Surrogate-model predictions

[estimated r2SCAN+rVV10] tetragonal magnesium silicon arsenide (101) deposited on cubic indium arsenide (100): work of separation per unit area = 1.18 J m⁻²
[estimated r2SCAN+rVV10] F-43m BN(111)B on Fm-3m KF(100): work of separation per unit area = 0.74 J m⁻²
[estimated r2SCAN+rVV10] I4/mmm OsAl2(001) on P42/nmc ZrO2(101): work of separation per unit area = 1.9 J m⁻²
[estimated r2SCAN+rVV10] Pm-3n W(100) on Pm-3m Ca3SnO(100) (remark: this method failed a lab check: work of separation): work of separation per unit area = 2.03 J m⁻²